At the ML-r2SCAN meta-GGA level, Zr2Pd2As [P4/mbm, tetragonal] shows a spin-orbit-corrected formation energy per atom of -0.76 eV atom⁻¹.